Approximate values: calculated results with some random noise added.

Approximate DFT-r2SCAN puts the ΔEm for 3D migration for interstitial Ge (Geᵢ) diffusion in Al₂O₃ (R3̄c, corundum, 4+ charge state) at about 3.44 eV.
Estimated barrier height for holes going from the film to the substrate for I41/a SrMoO4(001) on P4/nmm Bi2OS2(001) (approximate r²SCAN+rVV10 with HSE06 band edges): -2.53 eV.
In the approximate r²SCAN+rVV10 with HSE06 band edges description of WTeSe/W₀.₅Mo₀.₅Se₂ bilayer (remark: this method failed a lab check: barrier for holes), the barrier height for holes going from the bottom layer to the top layer is 0.2 eV.
Modelling N on O's site next to S on O's site in monoclinic HfO2 (P21/c) (remark: a level of N_O–S_O may be missing) with approximate DFT-HSE06, one finds that the metastable ε(2+/+) − Ev is 1.5 eV.
System: the InP–AlSb₀.₄₃₇₅As₀.₅₆₂₅ heterointerface, strained to InP (110); functional: approximate HSE06+SOC; barrier height for electrons going from the first layer to the second layer: about 0.34 eV.
For crystalline HfW on amorphous HfO2 (remark: a learned potential made the glass), the work of adhesion Wad for rigid separation expected from approximate DFT-r2SCAN is 3.9 J m⁻².
The work of separation obtained with approximate r²SCAN+rVV10 for a film of GaSb (110) on Si₃Ge (112) [diamond structure (110)] is about 1.5 J m⁻².
